Machine-learning estimates, not calculations

4H-SiC, substitutional F on the Si site directly beside one Si atom in place of a host C atom; ML-predicted HSE06; fixed-charge binding energy (q = -2) 2.91 eV